Machine-learning estimates, not calculations

Compound & Theory & Remark & Work of separation [J/m²] \\
\hline
CaO(100)/ThO2(111) & ML-predicted r²SCAN+rVV10 & - & 0.87 \\
α-W(110)/BaWO4(001) & ML-predicted r²SCAN+rVV10 & this method failed a lab check: work of separation & 1.25 \\
Mo(100)/B6As(10-11) & ML-predicted r²SCAN+rVV10 & this method failed a lab check: work of separation & 3.96 \\
TaNi3(010)/Cr3C(010) & ML-predicted r²SCAN+rVV10 & - & 6.01 \\
CoSi2(110)/WN(0001) & ML-predicted r²SCAN+rVV10 & - & 5.26 \\
R-3m Sb2Te2Se(0001) on Fm-3m Rb2Se(111) & ML-predicted r²SCAN+rVV10 & - & 0.21 \\
P6222 NbSi2(10-11) on P63/mmc Ti2AlC(0001) & ML-predicted r²SCAN+rVV10 & - & 4.3 \\
LaPd3(100)/Si(110) & ML-predicted r²SCAN+rVV10 & this method failed a lab check: work of separation & 3.68 \\
cubic ZnS(110)/PtO2(100) & ML-predicted r²SCAN+rVV10 & - & 1.24 \\
NdCd(100)/K(110) & ML-predicted r²SCAN+rVV10 & - & 0.7 \\
NbTe2(10-1)/Pt(111) & ML-predicted r²SCAN+rVV10 & - & 1.65 \\
Ni3N(11-21)/TiSi2(010) [Cmcm] & ML-predicted r²SCAN+rVV10 & - & 4.17 \\
Mg2SiO4(101)/ilmenite-type CaSnO3(01-12) & ML-predicted r²SCAN+rVV10 & - & 2.29 \\
Ta5B6(010)/HfSe2(0001) & ML-predicted r²SCAN+rVV10 & this method failed a lab check: work of separation & 0.64 \\
RuAl(110) coating on Ti-ended Ti2AlN(0001) & ML-predicted r²SCAN+rVV10 & this method has passed no lab check, and failed one on pairs that react & 5.39 \\
TiSi2(001) [Fddd]/MnTe(10-12) & ML-predicted r²SCAN+rVV10 & this method failed a lab check: work of separation & 1.3 \\
Sr4As2O(001)/BaSnF6(11-20) & ML-predicted r²SCAN+rVV10 & - & 0.53 \\
Nb4AlC3(0001)/BaSe(100) & ML-predicted r²SCAN+rVV10 & this method failed a lab check: work of separation & 1.17 \\
YRh2(110)/PtSi(101) & ML-predicted r²SCAN+rVV10 & - & 3.62 \\
RuAl(110) coating on LaInO3(100) & ML-predicted r²SCAN+rVV10 & this method failed a lab check: a work of adhesion's change between two substrates & 2.18 \\
Pm-3m Pd3Sn(111) on R-3m Bi3Se4(0001) & ML-predicted r²SCAN+rVV10 & - & 1.07 \\
CuSe2(010)/Sc2O2S(0001) & ML-predicted r²SCAN+rVV10 & this method failed a lab check: work of separation & 0.27 \\
Ta(111)/Ge2As2Te5(0001) & ML-predicted r²SCAN+rVV10 & this method failed a lab check: work of separation & 3.21 \\
Co2FeGa(100)/FeNi3(110) & ML-predicted r²SCAN+rVV10 & - & 4.7 \\
YGe3(010)/Cu2HgSiTe4(001) & ML-predicted r²SCAN+rVV10 & this method failed a lab check: work of separation & 1.73 \\
TiSe2(0001)/Mo3Te4(10-11) & ML-predicted r²SCAN+rVV10 & - & 0.29 \\
Nb2Se(001)/Ti9Se2(010) & ML-predicted r²SCAN+rVV10 & - & 1.73 \\
Fd-3m MgCu2(111) on Im-3m Cr(111) & ML-predicted r²SCAN+rVV10 & - & 3.25 \\
Cmm2 V2MoO8(010) on R-3m GaGeTe(0001) & ML-predicted r²SCAN+rVV10 & - & 0.33 \\
LaGa2(10-12)/AlInAs2(001) [zincblende (100)] & ML-predicted r²SCAN+rVV10 & this method failed a lab check: work of separation & 1.88 \\
ZrSi2(021)/In4Sn3O12(001) & ML-predicted r²SCAN+rVV10 & this method failed a lab check: work of separation & 2.08 \\
Pd7Se4(100)/YbHg(100) & ML-predicted r²SCAN+rVV10 & - & 3.29 \\